C22H18N4O2 in P-1 was studied in ML-r2SCAN, where its effective mass (holes) equals 7 m_0. Lu2Al2As2O9 in Pbam was studied in ML-r2SCAN, where its formation energy from the elements equals -2.8 eV atom⁻¹. The (10-10) face of PbMoO2 in R-3m was studied in ML-RPBE, where its adsorption energy of atomic nitrogen at the GGA-RPBE level equals 0.6 eV. non-crystalline Si0.35In0.34Al0.31O1.675 was studied in ML-r2SCAN+rVV10 (remark: a learned potential made the glass), where its modulus of elasticity equals 97 GPa.